# Output of a DFT surrogate for materials that may not exist (not calculations)

[ML-r2SCAN+rVV10] Ga5Cs2H24SN8 in No. 63: average electron effective mass = 0.58 m0
[ML-r2SCAN with HSE06 band edges] InGaAs2 (110)/VPd2 interface (remark: this method failed a lab check): electron Schottky barrier = -0.03 eV
[ML-HSE06] Nb2SiO6 in No. 136: estimated band gap = 1.35 eV
[ML-r²SCAN] NiIrAu in P4/nmm: plasma energy ħω_p (r2SCAN) = 5.16 eV
[ML-r2SCAN+rVV10] Hf2SnSe6 in C2/m: shear modulus G = 19.0 GPa
[ML-r2SCAN+rVV10] Ca5Cd3Br16 in No. 5, temperature: 300: κL (avg., isotopically pure, 300 K, r2SCAN-BTE) = 0.50 W m⁻¹ K⁻¹
[ML-r²SCAN] CoCrTi in No. 74, neutral chromium vacancy (V_Cr), in the chromium-rich limit: formation energy E_f = 1.96 eV
[ML-r²SCAN] crystalline Nb3HfC4 on amorphous ZrO2 (remark: a learned potential made the glass): unrelaxed W_sep = 1.91 J m⁻²
[ML-r²SCAN] RhIr3AgMn in No. 12: plasma frequency ωp = 3.25 eV
[ML-HSE06] AgPaO(SeO3)2 in Cmcm: ε∞ = 3.72
[ML-r2SCAN+U and HSE06] Pb5Mn4SrC2O16 in No. 2: ε(0) = 24.9
[ML-r²SCAN] Cu3AlZr4 in No. 123: plasma frequency ωp = 3.08 eV
[ML-r2SCAN+rVV10] Al2LiSbTe2 in No. 119: shear modulus G = 18.8 GPa
[ML-r²SCAN] BaCoBO3F2 in No. 176: average electron effective mass = 19.3 m0
[ML-r²SCAN] Mn5Ge3B in No. 193: bulk resistivity at room temperature = 53 μΩ·cm
[ML-HSE06] Ni4YB2 in No. 136: estimated band gap = 0.00 eV